Rough figures, taken from calculations and perturbed at random

A H interstitial paired with substitutional C on the O site in monoclinic hafnium dioxide [P21/c, monoclinic] was studied in approximate HSE06, where its complex binding energy for (C_{O}–H_{i})^{+3} formed from C_{O}^{+2} + H_{i}^{+1} (> 0 is attractive) equals 1.03 eV.
Within approximate HSE06, an Al vacancy paired with substitutional Si on the Al site in theta-aluminium oxide [C2/m, monoclinic] (remark: the host may rearrange around Si_Al–v_Al(-1)) is found to have a (-1/-2) charge transition level above the VBM of 1.68 eV.